The numbers that follow are not calculations or measurements: all are machine-learned estimates of what the specified method would give. Some random noise has been added.

Q: What is the ML-estimated r2SCAN+rVV10 relaxed work of separation for the interface between Al(111) and Hf-ended HfB2(0001) (aluminium diboride structure) containing 3.4e14 atoms/cm² of F (remark: this method has passed no lab check, and failed one on pairs that react)? A: about 2.02 J/m².
In ML-estimated r2SCAN, the interfacial work of separation associated with Au(001) deposited over an amount of Cl equivalent to 0.80 ML on TiN(001) (rock salt structure) (remark: not checked against measurements) is 0.13 J/m2.
The ML-estimated HSE06 pairing energy (isolated neutral defects minus neutral pair, positive if bound) for Al at a site normally held by Ge as a nearest neighbour of substitutional Nb in Ge is 0.4 eV.
The ML-estimated r2SCAN functional places the relaxed separation work for Ir(111) on A-type sesquioxide-type La2O3(0001) with O at an areal density of 11.2 nm^-2 where the two meet (remark: not checked against measurements) at about 1.0 J/m2.
Turning to SiGe (F-43m) with the Ta_Ge substitutional defect sitting right next to substitutional Co on the Ge site, the ML-estimated HSE06 pairing energy (isolated neutral defects minus neutral pair, positive if bound) amounts to 1.7 eV.
The ML-estimated r2SCAN result for the interface segregation energy (referenced to the dopant inside the semiconductor, negative if the best interface site attracts it) of an interface between Cu and Si(001) containing the Mn_i defect (remark: an idealized interface) is -1.7 eV.
If you need the neutral-state binding energy for substitutional Si on the Ge site directly beside an extra O atom between lattice sites in germanium, ML-estimated HSE06 gives about 0.85 eV.
The ML-estimated HSE06 data give the defect-defect binding energy for substitutional Al on the Ga site with one Bi atom in place of a host N atom as its nearest neighbour in wurtzite GaN (remark: all defects neutral) as about 0.26 eV.
In the ML-estimated HSE06 description of an adsorbed Nb atom and Si on the S sublattice side by side in monolayer MoS2, the binding energy (energy released when two neutral defects form a neutral pair) is about 1.4 eV.
Property: segregation energy (best interface site versus semiconductor bulk, negative values favour pile-up); system: Ru at an interstitial site at the interface of CoSi (FeSi type) on SiGe(001) (remark: an idealized interface); ML-estimated r2SCAN value: -3.4 eV.
The ML-estimated r2SCAN result for the interfacial dopant segregation energy of an interstitial Nb atom at the buried interface of amorphous Al2O3-covered Si(001) (remark: an idealized interface; a learned potential made the glass) is about -0.4 eV.
Turning to a single Ga atom replacing Si placed at the Ca (fcc)-on-Si(110) interface (remark: an idealized interface), the ML-estimated r2SCAN bulk-to-interface transfer energy (dopant energy at the best interface site minus that in the semiconductor) amounts to -0.5 eV.
Using ML-estimated HSE06, we find that the binding energy (drop in energy from two distant neutral defects to one neutral pair) for the 1NN complex of an extra Zn atom between lattice sites with a vacant Si site in SiC (F-43m) is about 8.7 eV.
At the ML-estimated r2SCAN level, the relaxed work of separation (cost per unit area of detaching the film, with the impurity on the more favourable face) for a layer of Cr(110) on a substrate of B-ended aluminium diboride-type ScB2(11-21) with N at an areal density of 7.2 nm^-2 sandwiched between them (remark: not checked against measurements) is 4.0 J/m2.
ML-estimated r2SCAN | an interface holding N at a dose of 8.5e14 cm^-2 between Cu(001) and corundum-type Al2O3(0001) (remark: not checked against measurements) | relaxed separation energy per unit area | 0.6 J/m2
The entry for Sn on a host lattice site at the buried interface of ScRh3-covered Si(110) (remark: an idealized interface) records the ML-estimated r2SCAN interface segregation energy as -0.49 eV.
